Output of a DFT surrogate for materials that may not exist (not first-principles results).

trigonal Sc3Ta12Ge9C2N4 [P3m1]; ML-DFT (r2SCAN); shear modulus of elasticity: 109 GPa